Rough figures, taken from calculations and perturbed at random

4H-SiC in P63mc, S_C-Si_C pair; approximate HSE06; binding energy with the Fermi level at mid-gap 0.1 eV
monoclinic HfO2, Mg_Hf-Y_Hf pair; approximate HSE06; binding energy (positive if they attract) (Fermi level at mid-gap) -0.29 eV